Surrogate-model predictions

| Compound | Space group | Case | Functional | Result |
|---|---|---|---|---|
| HfO2 | Pca2_1, no. 29 | diffusion of interstitial Ba, polar orthorhombic, +2 charge state | ML-DFT-r2SCAN | migration barrier 2.08 eV |
| SiC | P6_3mc, no. 186 | migration of the Ru_{Si}–V_{Si} pair, 4H, +2 charge state | surrogate DFT-HSE06 | migration barrier 5.95 eV |
| θ-Al2O3 | - | vacancy–B defect pair (V_{Al}–B_{Al}) | ML-predicted DFT-HSE06 | binding energy (E_F = E_v + E_g/2, positive if bound) 0.22 eV |